* monoclinic Ga2 Mg1 O6 Te1 (space group C2/c): ML-r²SCAN bulk modulus B 111 GPa
* monoclinic Ag2 Ba1 O8 W2 (space group C2/c): ML-r²SCAN bulk modulus B 54 GPa
* CeBiHf6Si8O32 (space group Cm): ML-r²SCAN bulk modulus B 165 GPa
* CaHf3Sc8Zn3 (space group P-6m2): ML-r²SCAN bulk modulus B 64 GPa
* orthorhombic Ga1 Te1 Ti2 (space group Cmcm): ML-r²SCAN bulk modulus B 77 GPa
* rhombohedral Al3 C4 Ca2 (space group R-3m): ML-r²SCAN bulk modulus B 120 GPa
* RhPd3Si2 (space group Pn-3m): ML-r²SCAN bulk modulus B 200 GPa
* tetragonal Cu1 Pd3 Zn2 (space group P4/mmm): ML-r²SCAN bulk modulus B 166 GPa
* tetragonal Ca2 Ge3 Mg1 Zn4 (space group P-4m2): ML-r²SCAN bulk modulus B 65 GPa
* triclinic Gd1 K1 O6 Si2 (space group P-1): ML-r2SCAN+rVV10 bulk modulus B 81 GPa
* rhombohedral Ca6 Hf11 In2 Ru7 Si12 (space group R-3m): ML-r²SCAN bulk modulus B 102 GPa
* rhombohedral Al1 Au4 Ca1 Sc2 (space group R-3m): ML-r²SCAN bulk modulus B 87 GPa
* tetragonal Al1 Ti8 (space group I4/mmm): ML-r²SCAN bulk modulus B 109 GPa
* rhombohedral ordered Sb2Te2.5S0.5 (space group R-3m): ML-r2SCAN+rVV10 bulk modulus B 32 GPa
* Mg3Ag2Al7 (space group R-3m): ML-r²SCAN bulk modulus B 75 GPa
* monoclinic Al1 N4 Zr3 (space group Cm): ML-r²SCAN bulk modulus B 232 GPa
* Mg3Pd4Au (space group Pmmm): ML-r²SCAN bulk modulus B 121 GPa
* monoclinic Cu6 Pt1 (space group P2): ML-r²SCAN bulk modulus B 178 GPa
* hexagonal PrAs3Ba9·3H2O (space group P-6): ML-r²SCAN bulk modulus B 40 GPa
* RbSr4(BO3)3 (space group Ama2): ML-r²SCAN bulk modulus B 83 GPa
* orthorhombic Cl2 Sc2 Sn1 (space group Immm): ML-r2SCAN+D4 bulk modulus B 34 GPa
* monoclinic Mo1 Ta2 Te6 (space group C2/m): ML-r2SCAN+rVV10 bulk modulus B 36 GPa
* CsAu(IO3)4 (space group C2): ML-r²SCAN bulk modulus B 22 GPa
* AlCr3Si2Pt (space group I-43m): ML-r²SCAN bulk modulus B 133 GPa
* BaYS2F (space group P4/mmm): ML-r2SCAN+rVV10 bulk modulus B 70 GPa
* orthorhombic B1 Co2 Er1 Fe2 (space group Cmm2): ML-r²SCAN bulk modulus B 157 GPa
* orthorhombic Ag3 Ni3 O13 Sb2 Sr3 (space group Amm2): ML-r2SCAN+U bulk modulus B 131 GPa
* tetragonal Se1 Ta1 V1 (space group P4/nmm): ML-r²SCAN bulk modulus B 61 GPa
* Ga4As2O9 (space group P321): ML-r2SCAN+U bulk modulus B 73 GPa
* tetragonal Ho1 P4 Sc3 (space group P4/mmm): ML-r²SCAN bulk modulus B 100 GPa
* Ca26Cu12Te3Ir4Au6 (space group Pm): ML-r²SCAN bulk modulus B 45 GPa
* FeCoSnPt (space group I-42m): ML-r²SCAN bulk modulus B 163 GPa